Estimates for ideal, clean interfaces

ML-r²SCAN+rVV10 run on fcc Co(111) on top of GaSb(100) (remark: this method failed a lab check: work of separation) finished: work of separation = 2.2 J/m²
ML-r²SCAN+rVV10 run on PrB6(111) on top of Ti3Ge(101) finished: work of separation = 2.85 J/m²
ML-r²SCAN+rVV10 run on P2/c YTaO4(001) on P-31m PbSb2O6(10-12) finished: work of separation = 1.52 J/m²
ML-r²SCAN+rVV10 run on TbN(100) on top of Ge2As2Te5(0001) finished: work of separation = 0.61 J/m²
ML-r²SCAN+rVV10 run on Zr(10-11) on top of Nb3B4(001) finished: work of separation = 4.38 J/m²
ML-r²SCAN+rVV10 run on Pt5Se4(001) on top of GdNbO4(110) (remark: this method failed a lab check: work of separation) finished: work of separation = 0.66 J/m²
ML-r²SCAN+rVV10 run on K(110) on MoO2(−101) (tugarinovite structure) (remark: this method has passed no lab check, and failed one on pairs that react) finished: work of separation = 1.36 J/m²
ML-r²SCAN+rVV10 run on Mo2N(001) on top of ZnCr2O4(100) (remark: this method failed a lab check: work of separation) finished: work of separation = 2.81 J/m²
ML-r²SCAN+rVV10 run on ZrRh3(111) on top of LaPt2(111) finished: work of separation = 3.92 J/m²
ML-r²SCAN+rVV10 run on Ag(110) on top of TiCoSb(100) (remark: this method failed a lab check: work of separation) finished: work of separation = 1.94 J/m²
ML-r²SCAN+rVV10 run on Zr2Ni(110) on top of BaS(100) (remark: this method failed a lab check: work of separation) finished: work of separation = 1.41 J/m²
ML-r²SCAN+rVV10 run on Zn(0001)–TiAl-terminated Ti3AlN(111) interface (remark: this method has passed no lab check, and failed one on pairs that react) finished: work of separation = 2.78 J/m²
ML-r²SCAN+rVV10 run on CuAl2(101) on top of KLaO2(10-14) (remark: this method failed a lab check: work of separation) finished: work of separation = 0.94 J/m²
ML-r²SCAN+rVV10 run on Rh(110) on top of ZrCl2(0001) (remark: this method failed a lab check: work of separation) finished: work of separation = 0.51 J/m²
ML-r²SCAN+rVV10 run on P6/mmm ZrB2(11-20) on Fm-3m ScS(100) finished: work of separation = 2.54 J/m²
ML-r²SCAN+rVV10 run on ZrGe(110) on top of LaCrO3(100) (remark: this method failed a lab check: work of separation) finished: work of separation = 2.36 J/m²